None of the values below was calculated or measured; each is a machine-learned estimate of what the named method would yield. Some random noise has been added.

Surrogate r2SCAN+rVV10 puts the work of separation for the Ag (111)/TaN (10-11) (ε-TaN structure) boundary decorated with 13.8 B atoms per square nanometre (remark: this method has passed no lab check, and failed one on pairs that react) at 1.5 J m⁻².
The value we adopt for the surrogate r2SCAN+rVV10 relaxed work of separation (cost per unit area of detaching the film, with the impurity on the more favourable face) of LiF (001) (rock salt structure) coated with Ru (0001), with Zr at a coverage of 1/4 ML at the boundary (remark: this method failed a lab check: a work of adhesion's change between two substrates) is about 0.99 J m⁻².
With surrogate r2SCAN+rVV10, the interfacial work of separation for Ta (110) on TiN (110) (rock salt structure) with N at a coverage of 0.64 ML where the two meet (remark: this method has passed no lab check, and failed one on pairs that react) is about 2.7 J m⁻².
Estimated relaxed work of separation (impurity left on the energetically preferred surface) for YF3 (010) (β-YF3 structure) coated with Mg (0001), with N at a coverage of 1/2 ML at the boundary (remark: not checked against measurements) (surrogate r2SCAN): about 0.81 J m⁻².
Modelling Cu (111) on TaN-terminated TaN (11-21) (ε-TaN structure) with a sheet density of 5.7e14 F atoms per cm² between them (remark: not checked against measurements) with surrogate r2SCAN, one finds that the relaxed work of separation (cost per unit area of detaching the film, with the impurity on the more favourable face) is about 0.21 J m⁻².
The value we adopt for the surrogate r2SCAN+rVV10 relaxed film-substrate work of separation of the Ir (001)/ZrO2-terminated BaZrO3 (001) (cubic perovskite structure) junction incorporating Cl at a coverage of 2/3 ML (remark: this method failed a lab check: a work of adhesion's change between two substrates) is 0.8 J m⁻².
The surrogate r2SCAN+rVV10 result for the work of separation after relaxation of Mo (110) deposited over C at an areal density of 7.0 nm^-2 on NbC (001) (rock salt structure) (remark: this method has passed no lab check, and failed one on pairs that react) is 3.2 J m⁻².
Note that the surrogate r2SCAN work of separation for the RuAl (110)/LaScO3 (001) (orthorhombic perovskite structure) interface after the addition of Si at 2/3 monolayer coverage (remark: not checked against measurements) is 2.27 J m⁻².
In the surrogate r2SCAN description of the Ag (001)/Ti-terminated Ti5Si3 (0001) (Mn5Si3 structure) boundary decorated with an amount of Al equivalent to 0.50 ML (remark: not checked against measurements), the separation energy per unit area (after relaxation, impurity kept on the side that minimizes the energy) is 2.0 J m⁻².
